Machine-learning estimates, not calculations

Task: estimate the estimated HSE result for the Si–Lu complex (Si_O–Lu_Hf) in monoclinic HfO2 (P21/c, No. 14) (remark: shallow levels aren't counted).
Answer: charge-state transition level (0/+) referenced to the VBM 3.19 eV

Task: estimate the surrogate HSE result for the H–Ni complex (H_i–Ni_B) in zinc blende BAs.
Answer: E_b (isolated defects minus complex) for Fermi energy at the conduction band edge 0.03 eV

Q: What does ML-predicted HSE give for the Sn–N complex (Sn_Ga–N_O) in beta-Ga2O3 (remark: shallow levels aren't counted)?
A: The charge-state transition level (2+/5+) referenced to the VBM is 0.55 eV.

Q: What does estimated HSE give for the Li–K complex (Li_Al–K_Al) in alpha-Al2O3?
A: The E_b (isolated defects minus complex) for (K_Al-Li_Al)^+ formed from K_Al^0 + Li_Al^+ is 2.64 eV.

Task: estimate the ML-estimated HSE result for the Mo–B complex (Mo_W–B_W) in 2H-WS2 (remark: shallow levels aren't counted).
Answer: charge-state transition level (-/0) referenced to the VBM 0.21 eV

Q: What does surrogate r²SCAN give for diffusion of interstitial Mo in bixbyite Sc2O3 (Ia-3, No. 206) (charge state 0)?
A: The migration barrier is 1.94 eV.

Q: What does ML-HSE give for interstitial Be next to interstitial vanadium (V, which isn't a vacancy) in 4H-SiC (P63mc) (remark: shallow levels aren't counted)?
A: The charge-state transition level (+/2+) referenced to the VBM is 1.33 eV.

Q: What does surrogate HSE give for the Co–Sn complex (Co_i–Sn_Ga) in ZB GaAs (remark: shallow levels aren't counted)?
A: The charge-state transition level (0/2+) referenced to the VBM is 1.22 eV.

Q: What does surrogate HSE give for interstitial C next to interstitial vanadium (V, which isn't a vacancy) in C (Fd-3m)?
A: The E_b (isolated defects minus complex) for (C_i-vanadium_i)^- formed from C_i^- + vanadium_i^0 is 5.56 eV.

Q: What does surrogate HSE give for the vacancy–Ge complex (Vac_In–Ge_In) in CuAu-I ordered In0.5Ga0.5As (P-4m2, No. 115) (alloy in an ordered configuration)?
A: The E_b (isolated defects minus complex) for neutral pair from neutral constituents is 0.93 eV.

Q: What does surrogate HSE give for the vacancy–Sc complex (Vac_La–Sc_Al) in rhombohedral LaAlO3 (R-3c, No. 167) (remark: shallow levels aren't counted)?
A: The charge-state transition level (-/0) referenced to the VBM is 0.48 eV.

Q: What does ML-HSE give for the Na–C complex (Na_i–C_i) in wurtzite GaN (P63mc, No. 186)?
A: The E_b (isolated defects minus complex) for Fermi energy at the valence band edge is -0.66 eV.